formula & space group & functional & daylight through a 10 nm film [%] \\
\hline
Mg$_2$Au$_3$Sn$_6$ & I4mm & ML-r2SCAN & 15.0 \\